Compound & Symmetry & Functional & Result \\
\hline
orthorhombic SrCa$_{2}$Rh$_{4}$ & Immm, orthorhombic & ML-r²SCAN & minimum unscreened ħω_p over polarizations 1.4 eV \\
triclinic BaAg$_{2}$SiTeS$_{3}$ & P1, triclinic & ML-r²SCAN+rVV10 and r²SCAN & max. coupling kt² 3.0 % \\
Ca12NiPtAu2 & I4/mmm & ML-r²SCAN & real dielectric function ε$_{1}$(633 nm) -10 \\
tetragonal ScPdAg & I4mm, tetragonal & ML-r²SCAN & predicted E$_{gap}$ with SO coupling 0.0 eV \\